La6CuTePd3 [P4/mbm] was studied in ML-r²SCAN+rVV10, where its ΔEf equals -0.77 eV atom⁻¹.
VW8In [P4/nmm] was studied in ML-r2SCAN meta-GGA, where its incompressibility equals 232 GPa.
Within ML-HSE06, on the structure from r²SCAN+rVV10, LiAlGeTe4 [P-42m] is found to have a HSE06 electronic dielectric constant of 7.51.
Within an ML model of a dielectric-dependent hybrid + SOC, a β-Al1.5Ga0.5O3/β-Al0.5In0.25Ga1.25O3 heterostructure, (010) orientation, at the in-plane lattice constant of β-Sc2O3 (remark: this method failed a lab check) is found to have a valence-band offset (β-Al1.5Ga0.5O3 minus β-Al0.5In0.25Ga1.25O3) of -0.27 eV.
Within ML-r2SCAN meta-GGA, BeSc2GeS6 [P21/c] is found to have a predicted energy band gap of 1.78 eV.
Within ML-r²SCAN+rVV10, ThTe (100) grown on GeSe (100) (remark: this method failed a lab check) is found to have an interfacial work of separation of 2.60 J/m^2.
The (332) face of Zr4InSi [P4/mcc] was studied in ML-r2SCAN meta-GGA, where its surface energy per unit area equals 1.84 J/m^2.
Within ML-r2SCAN meta-GGA, Sc2GeS [R-3m] is found to have an electrical resistivity at 300 K of 26.3 micro-ohm cm.
an Al0.3125Ga0.6875P/AlP heterostructure, (001) orientation, at the in-plane lattice constant of Al0.375Ga0.625P was studied in ML-HSE06 + SOC (remark: this method failed a lab check), where its valence-band offset (Al0.3125Ga0.6875P minus AlP) equals 0.42 eV.
Within ML-r2SCAN meta-GGA, SrSi2C2 [R-3m] (remark: without LO-TO splitting) is found to have an ω_max(Γ) of 811 1/cm.
amorphous S48Al31Mg21 oxide was studied in ML-HSE06 hybrid DFT (remark: a learned potential made the glass), where its predicted bandgap with tail states equals 5.66 eV.
GaSb/MgS on GaSb(001) was studied in ML-HSE06 + SOC (remark: this method failed a lab check), where its valence-band offset (GaSb minus MgS) equals 2.45 eV.